Estimates, from a fitted model

Each compound, then its ML-estimated atomic volume Ω [Å³ per atom]
HgSc₂S₄ 21.9
WCoF₇ 13.72
TiZrSb 20.3
FeCuSr₂O₃S 14.80
Fe₂Al₉Hf₄HO₂₄ 9.95
Eu2Be2SiO7 10.95
Pd₈Au₄Ho 16.04
Pr5As2O10F 15.39
Li6Eu4Sc3C2O16 11.60
Lu2La2Mo5O21 14.63
VSiRu 13.31
CaSrF₄ 14.88
Rb3Ni3Pd2I9Cl4 32.7
H₅C₉SBr₂N₅ 13.41
MnSi12Ni5Au3 14.10
Os₃CsF₁₈ 15.40